A fitted model's guesses for real and hypothetical materials:

* intermetallic Fe2W3 (I4/mmm): ML-DFT-r2SCAN θD 359 K
* Ti3Nb2B4C4 (R-3m): ML-DFT-r2SCAN θD 955 K
* CoIr3 (Cmmm): ML-DFT-r2SCAN θD 437 K
* Y6ThSi4Se3 (Cmmm): ML-DFT-r2SCAN θD 354 K